At the ML-r²SCAN+rVV10 with HSE06 band edges level, Pnma SrH2(001) on R-3c TeO3(10-11) shows a valence offset (film less substrate) of 1.82 eV.
According to ML-r²SCAN+rVV10 with HSE06 band edges, a tetragonal lanthanum oxyfluoride (100)/orthorhombic gold(III) oxide (110) heterostructure has a valence offset (film less substrate) of -0.58 eV.
According to ML-r²SCAN+rVV10 with HSE06 band edges, a perovskite gadolinium scandate (001)/titanium dioxide (110) (P4_2/mnm) heterostructure (remark: 4f levels left out) has a valence offset (film less substrate) of -0.28 eV.
At the ML-r²SCAN+rVV10 with HSE06 band edges level, P4/nmm CaHI(001) on P63/mmc AgAlO2(10-10) shows a valence offset (film less substrate) of -0.18 eV.
According to ML-r²SCAN+rVV10 with HSE06 band edges, an orthorhombic lanthanum yttrium oxide (001)/orthorhombic Ba2ZnBi2(110) heterostructure has a valence offset (film less substrate) of -3.57 eV.
At the ML-r²SCAN+rVV10 with HSE06 band edges level, P63mc BeO(10-10) on F-43m InP(110) shows a valence offset (film less substrate) of -3.17 eV.
At the ML-r²SCAN+rVV10 with HSE06 band edges level, a rock-salt lithium fluoride (100)/tetragonal tribarium silicate (001) heterostructure shows a valence offset (film less substrate) of -5.28 eV.
According to ML-r²SCAN+rVV10 with HSE06 band edges, an orthorhombic CaNb2O4(100)/orthorhombic thallium iodide (010) heterostructure has a valence offset (film less substrate) of 1.58 eV.
According to ML-r²SCAN+rVV10 with HSE06 band edges, a cubic Mg3NF3(100)/cubic calcium sulfide (100) heterostructure has a valence offset (film less substrate) of -0.78 eV.
According to ML-r²SCAN+rVV10 with HSE06 band edges, a wurtz-stannite Cu2MgSiS4(010)/hexagonal SrCuAs(10-10) heterostructure has a valence offset (film less substrate) of -2.16 eV.
According to ML-r²SCAN+rVV10 with HSE06 band edges, a 4H silicon carbide (11-20)/hexagonal aluminum nitride (11-20) heterostructure has a valence offset (film less substrate) of 1.88 eV.
At the ML-r²SCAN+rVV10 with HSE06 band edges level, a columbite magnesium niobate (100)/antifluorite lithium oxide (111) heterostructure shows a valence offset (film less substrate) of -1.46 eV.